{"compound": "Fe-Co-Y metallic glass (36 at.% Co and 21 at.% Y, balance Fe)", "method": "ML-r²SCAN", "remark": "a learned potential made the glass", "ΔEf [eV/atom]": 0.1}
{"compound": "a-S-Sb-Ge-Se (24 at.% Sb, 24 at.% Ge and 19 at.% Se, balance S)", "method": "ML-r2SCAN+rVV10", "remark": "a learned potential made the glass", "ΔEf [eV/atom]": -0.1}
{"compound": "amorphous Zn71Fe12Ga12Sb5 oxide", "method": "ML-r2SCAN+rVV10", "remark": "a learned potential made the glass", "ΔEf [eV/atom]": -1.7}
{"compound": "amorphous tantalum barium titanium oxide (Ba/(Ta+Ba+Ti) = 0.26, Ti/(Ta+Ba+Ti) = 0.12)", "method": "ML-r2SCAN+rVV10", "remark": "a learned potential made the glass", "ΔEf [eV/atom]": -3.2}
{"compound": "amorphous Ge8Te44Se48", "method": "ML-r2SCAN+rVV10", "remark": "a learned potential made the glass", "ΔEf [eV/atom]": 0.0}
{"compound": "amorphous In50W22As15Zn13 oxide", "method": "ML-r2SCAN+rVV10", "remark": "a learned potential made the glass", "ΔEf [eV/atom]": -1.9}
{"compound": "amorphous Si78Al17Y5 oxynitride with 46% N", "method": "ML-r2SCAN+rVV10", "remark": "a learned potential made the glass", "ΔEf [eV/atom]": -2.1}
{"compound": "amorphous bismuth tungsten germanium oxide (W/(Bi+W+Ge) = 0.28, Ge/(Bi+W+Ge) = 0.08)", "method": "ML-r2SCAN+rVV10", "remark": "a learned potential made the glass", "ΔEf [eV/atom]": -1.8}
{"compound": "amorphous zirconium bismuth oxide (Bi/(Zr+Bi) = 0.33)", "method": "ML-r2SCAN+rVV10", "remark": "a learned potential made the glass", "ΔEf [eV/atom]": -3.0}
{"compound": "amorphous Sb13Ga11Te76", "method": "ML-r2SCAN+rVV10", "remark": "a learned potential made the glass", "ΔEf [eV/atom]": 0.0}
{"compound": "amorphous H83Mg9B8", "method": "ML-r²SCAN", "remark": "a learned potential made the glass", "ΔEf [eV/atom]": -0.7}
{"compound": "amorphous Al/La-doped Y2O3 (18 cation % Al and 6 cation % La)", "method": "ML-r2SCAN+rVV10", "remark": "a learned potential made the glass", "ΔEf [eV/atom]": -3.7}